Surrogate-model predictions for materials that may not exist

K2RbLa18Te10S5 (C2/m)
functional: ML-r²SCAN+rVV10
square root of the mean-square Fermi velocity: 2.73 ×10⁵ m/s

IrCu2Y (I4/mmm, #139)
functional: ML-r2SCAN
square root of the mean-square Fermi velocity: 6.38 ×10⁵ m/s